Output of a DFT surrogate (not calculations):

compound, space group, system, functional, remark, result
Bi₂O₇OsY, "Amm2, #38", -, "ML-r2SCAN, without spin-orbit coupling, over all directions", -, electron band mass 1.37 m_e
Co₃CrIr₁₂(1 1 5) surface, "P4/mmm, #123", -, ML-r2SCAN, -, work function Φ 5.26 eV
amorphous Ga27Ge10Se52Te11, -, -, ML-r2SCAN+rVV10, a learned potential made the glass, dens. 4.77 g/cc
Nd2PtC, C2/m, (40-3) surface, ML-vdW-DF3-opt2, -, surface formation energy 0.99 J m-2
melt-quenched amorphous Si₁₈.₂Ta₁₂La₂.₃O₆₂.₈N₄.₇, -, -, an ML model of a learned potential, -, dens. 4.44 g/cc
LaNaTe₂(112̄3) surface, "R3̄m, #166", -, ML-r2SCAN+rVV10, -, valence band maximum below the vacuum level 4.98 eV
InSe(0001) [P6₃/mmc]/Ba₂TiO₄(001) junction, -, -, ML-r2SCAN+rVV10 with HSE06 band edges, -, E_v(InSe) - E_v(Ba₂TiO₄) -0.10 eV
PrRe₄Si₂, "Cmmm, #65", -, ML-r2SCAN, -, shear modulus 116 GPa
"CaNb₂O₄(100)/RbO(011) junction, lattice match 2", -, -, ML-r2SCAN+rVV10 with HSE06 band edges, -, E_v(CaNb₂O₄) - E_v(RbO) 1.46 eV
Cs₃Se₈UY₃, "R3̄m, #166", -, ML-r2SCAN, -, "isotope-pure κ_ph at T = 300 K, averaged over directions (BTE, r2SCAN) 1.43 W/(m·K)"
AsAu₅Se₄(1 1 0) surface, "Immm, #71", -, ML-r2SCAN, -, surface formation energy 0.22 J m-2
β-Al1.5Ga0.5O3/β-Al0.25In0.5Ga1.25O3 on β-In0.25Ga1.75O3(001), -, -, an ML model of a dielectric-dependent hybrid+SOC, this method failed a lab check, E_c(β-Al₀.₂₅In₀.₅Ga₁.₂₅O₃) - E_c(β-Al₁.₅Ga₀.₅O₃) -1.30 eV
Ba0.5Pb0.5ZrO3/KTaO3 on BaTiO3(001), -, -, an ML model of a dielectric-dependent hybrid+SOC, this method failed a lab check, E_v(Ba₀.₅Pb₀.₅ZrO₃) - E_v(KTaO₃) 0.84 eV
NbSi3 on amorphous HfO2 with 2 O/nm² between them, -, -, ML-r2SCAN, a learned potential made the glass, work of separation with slabs frozen at the interface geometry 2.54 J m-2
Ca₅GeP₂(0 0 1) surface, "I4̄m2, #119", -, ML-r2SCAN, -, surface formation energy 0.79 J m-2
I4/mmm NbGa3(101) on F-43m AlAs(110), -, -, ML-r2SCAN+rVV10 with HSE06 band edges, this method failed a lab check, electron barrier height 0.81 eV
AcK₂N₄Re, "I4̄, #82", "neutral missing nitrogen atom, N-rich", ML-r2SCAN, -, formation energy 2.66 eV
amorphous Hf90Zr6Ta4 oxide, -, -, ML-r2SCAN+rVV10, a learned potential made the glass, dens. 9.26 g/cc
Al₂O₇Si₂, "C2/c, #15", "oxygen vacancy hopping, ion charge: -2, path: the easiest", ML-r2SCAN+U on a learned potential's paths, -, migration energy 1.11 eV
Co₃NiS₄, "R3m, #160", -, ML-r2SCAN+rVV10, -, estimated VBM–CBM gap 0.00 eV
Nb2PdC, P63/mmc, (21-30) surface, ML-RPBE, -, H adsorption energy (RPBE) -0.78 eV
LuPd(110)/RbLaS₂(0001) contact, -, -, ML-r2SCAN+rVV10 with HSE06 band edges, this method failed a lab check, electron barrier height 2.86 eV
BiCl₇LiV, "Cc, #9", -, ML-r2SCAN+U, -, shear modulus 7.5 GPa
Au₄GeZr, "P4/mmm, #123", -, ML-r2SCAN, -, shear modulus 26.5 GPa
amorphous Al0.9Ho0.1O1.29N0.14 on 4H-SiC, -, -, ML-r2SCAN with hybrid band edges, a learned potential made the glass; this method failed a lab check; 4f levels left out, ΔE_c (Al₀.₉Ho₀.₁O₁.₂₉N₀.₁₄ relative to 4H-SiC) 0.84 eV
AlHf₆Ta(1 0 0) surface, "Pm3̄, #200", -, "ML-BEEF-vdW, on RPBE's structures", -, E_ads of CO (BEEF-vdW) -3.27 eV
NdO₃Sc, "Pm3̄m, #221", -, ML-r2SCAN, -, optical dielectric constant 4.77
As₉Cs₄Cu₃K₂Zn₆, "P6₃/mmc, #194", -, ML-r2SCAN, without LO-TO splitting, highest phonon wavenumber at q = 0 (without LO–TO splitting) 274 1/cm
AgSeO3, P21/m, (10-3) surface, ML-r2SCAN+rVV10, -, surface formation energy 0.39 J m-2
Cd2ZnSe3, Cc, -, ML-r2SCAN+rVV10, -, "isotope-pure κ_ph at T = 300 K, averaged over directions (BTE, r2SCAN) 4.3 W/(m·K)"
melt-quenched amorphous tantalum germanium hafnium zirconium oxide (Ta₀.₂₉Ge₀.₂₅Hf₀.₂₃Zr₀.₂₃O₂.₁₄₅), -, -, ML-r2SCAN+rVV10, a learned potential made the glass, formation energy relative to the pure elements -2.99 eV atom⁻¹
H₁₃NOTe₁₅, "Cc, #9", -, ML-r2SCAN+rVV10, -, valence-band hole effective mass 1.34 m_e